{"compound": "Cs3KBi2O5", "space_group": "Cm", "method": "ML-r2SCAN+rVV10", "mh* [m_0]": 7.3}
{"compound": "Cl8 Fe1 Fr1 Ti2", "space_group": "I4̄", "method": "ML-r2SCAN+U+rVV10", "mh* [m_0]": 19.3}
{"compound": "Br16 Cl2 Na4 Pb7", "space_group": "Pnma", "method": "ML-r2SCAN+rVV10", "mh* [m_0]": 2.19}
{"compound": "CS2O3F2", "space_group": "P3121", "method": "ML-r2SCAN+rVV10", "mh* [m_0]": 9.0}
{"compound": "Cl6 Na4 Sr1", "space_group": "Cmcm", "method": "ML-r2SCAN+rVV10", "mh* [m_0]": 3.17}
{"compound": "Ba2 Nb3 O15 Rb1 Ta2", "space_group": "P2/m", "method": "ML-r2SCAN meta-GGA", "mh* [m_0]": 4.0}
{"compound": "Cr1 Lu3 Mg2 S8", "space_group": "R3̄m", "method": "ML-r2SCAN meta-GGA", "mh* [m_0]": 1.58}
{"compound": "Br10 Co1 Cs2 Ge1 In1 Tb1", "space_group": "R3m", "method": "ML-r2SCAN+rVV10", "mh* [m_0]": 1.25}
{"compound": "I6 In1 Rh1", "space_group": "C2", "method": "ML-r2SCAN+rVV10", "mh* [m_0]": 1.40}
{"compound": "F6 Ni1 Os1", "space_group": "R3̄", "method": "ML-r2SCAN+U", "mh* [m_0]": 12.1}
{"compound": "Cl12 Cs4 Re1 Th1", "space_group": "P31c", "method": "ML-r2SCAN+rVV10", "mh* [m_0]": 13.0}
{"compound": "Lu2S2BrCl", "space_group": "Pmm2", "method": "ML-r2SCAN+rVV10", "mh* [m_0]": 0.78}
{"compound": "Ac2 Al9 Eu1 O24 Pb6", "space_group": "P6₃/mmc", "method": "ML-r2SCAN meta-GGA", "mh* [m_0]": 13.0}
{"compound": "Au1 Br3 Li1", "space_group": "I4/mmm", "method": "ML-r2SCAN+rVV10", "mh* [m_0]": 0.34}
{"compound": "Cs2LiLuBr6", "space_group": "P-3m1", "method": "ML-r2SCAN+rVV10", "mh* [m_0]": 1.70}
{"compound": "Cs1 Cu1 Se6", "space_group": "P1̄", "method": "ML-r2SCAN+rVV10", "mh* [m_0]": 1.45}
{"compound": "F6 Rh1 Sr1", "space_group": "R3̄m", "method": "ML-r2SCAN meta-GGA", "mh* [m_0]": 8.2}
{"compound": "As1 Cs1 O4 Rb2", "space_group": "P2₁/m", "method": "ML-r2SCAN meta-GGA", "mh* [m_0]": 11.0}
{"compound": "Be1 Sb2", "space_group": "C2/c", "method": "ML-r2SCAN+rVV10", "mh* [m_0]": 0.220}
{"compound": "Hf2 La2 O7", "space_group": "Fd3̄m", "method": "ML-r2SCAN, without spin-orbit coupling, averaged at 300 K, over all directions", "⟨mh*⟩ [m_0]": 1.83}
{"compound": "Tl2MgPaTe4", "space_group": "P2/m", "method": "ML-r2SCAN+rVV10", "mh* [m_0]": 2.51}
{"compound": "Ga2 Gd9 O16 S32 V12 Y1", "space_group": "P1̄", "method": "ML-r2SCAN+U", "mh* [m_0]": 5.0}
{"compound": "Be15 Ca3 O12 Sr2 Te8", "space_group": "Ama2", "method": "ML-r2SCAN meta-GGA", "mh* [m_0]": 0.63}
{"compound": "Ac1 Np1 O5", "space_group": "Immm", "method": "ML-r2SCAN meta-GGA", "mh* [m_0]": 1.86}